Q: What does ML-r2SCAN+rVV10 give for a tetragonal Th2N2Te (101)/orthorhombic KCuO2 (010) junction (remark: this method failed a lab check)?
A: The work per unit area to separate the interface into two free surfaces is 0.93 J/m².

Task: estimate the ML-r2SCAN+rVV10 result for a tetragonal SrTiN2 (001)/cubic PbSe (100) junction, coincidence cell 3 (remark: this method failed a lab check).
Answer: work per unit area to separate the interface into two free surfaces 0.71 J/m²

Task: estimate the ML-r2SCAN+rVV10 result for a monoclinic ZrTe3 (10-1)/monoclinic TiS3 (001) junction (remark: this method failed a lab check).
Answer: work per unit area to separate the interface into two free surfaces 0.28 J/m²

Q: What does ML-r2SCAN+rVV10 give for a cubic Ca3PN (100)/cubic NaI (100) junction (remark: this method failed a lab check)?
A: The work per unit area to separate the interface into two free surfaces is 0.59 J/m².

Q: What does ML-r2SCAN+rVV10 give for P213 CoSi(111) on P-3m1 ZrS2(0001) (remark: this method failed a lab check)?
A: The work per unit area to separate the interface into two free surfaces is 1.34 J/m².

Q: What does ML-r2SCAN+rVV10 give for a monoclinic Ca3WO6 (001)/cubic LaPt2 (100) junction (remark: this method failed a lab check)?
A: The work per unit area to separate the interface into two free surfaces is 2.26 J/m².

Q: What does ML-r2SCAN+rVV10 give for P-3m1 Mg3Sb2(01-11) on F-43m BeTe(110) (remark: this method failed a lab check)?
A: The work per unit area to separate the interface into two free surfaces is 0.37 J/m².

Task: estimate the ML-r2SCAN+rVV10 result for P42/mnm MnO2(110) on Fd-3m Si(100) (remark: this method failed a lab check).
Answer: work per unit area to separate the interface into two free surfaces 3.16 J/m²

Task: estimate the ML-r2SCAN+rVV10 result for a rhombohedral MoB2 (10-14)/orthorhombic BaZnF4 (010) junction (remark: this method failed a lab check).
Answer: work per unit area to separate the interface into two free surfaces 0.58 J/m²

Q: What does ML-r2SCAN+rVV10 give for a cubic HoHg (110)/cubic RbGeI3 (100) junction (remark: this method failed a lab check)?
A: The work per unit area to separate the interface into two free surfaces is 1.27 J/m².

Q: What does ML-r2SCAN+rVV10 give for a trigonal ZrSe2 (0001)/orthorhombic BiNbO4 (010) junction (remark: this method failed a lab check)?
A: The work per unit area to separate the interface into two free surfaces is 0.23 J/m².

Task: estimate the ML-r2SCAN+rVV10 result for a tetragonal ZrSiSe (001)/cubic KBr (100) junction (remark: this method failed a lab check).
Answer: work per unit area to separate the interface into two free surfaces 0.24 J/m²

Task: estimate the ML-r2SCAN+rVV10 result for F-43m SiC(110) on P42/mnm MgF2(100), fit 3 (remark: this method failed a lab check).
Answer: work per unit area to separate the interface into two free surfaces 1.46 J/m²

Q: What does ML-r2SCAN+rVV10 give for a cubic BaZrO3 (100)/rhombohedral Al2O3 (0001) junction (remark: this method failed a lab check)?
A: The work per unit area to separate the interface into two free surfaces is 2.36 J/m².

Task: estimate the ML-r2SCAN+rVV10 result for Pnma PtSi(101) on R3m GeTe(11-20) (remark: this method failed a lab check).
Answer: work per unit area to separate the interface into two free surfaces 1.32 J/m²

Task: estimate the ML-r2SCAN+rVV10 result for a cubic ZrMo2 (110)/tetragonal Nb4O5 (101) junction (remark: this method failed a lab check).
Answer: work per unit area to separate the interface into two free surfaces 3.55 J/m²